Neural-network predictions for known or invented materials (not calculations)

ML-r2SCAN meta-GGA predicts that the (31-2) face of sodium aluminum indium germanide Na10AlInGe4 [C2/c] has an ionization energy of 2.53 eV.
ML-r2SCAN meta-GGA gives the Hf2Si/AlGaAs2 (001) interface an interface energy of 0.60 J/m².
ML-r2SCAN with hybrid band edges predicts that an a-Zr0.9Sr0.1O1.9/single-layer MoS2 stack (remark: a learned potential made the glass; this method failed a lab check) has an electron barrier of 2.34 eV.
ML-r2SCAN meta-GGA gives the Rh-Ga compound RhGa2 [P4/mmm] a phonon-limited resistivity at 300 K of 16.6 μΩ cm.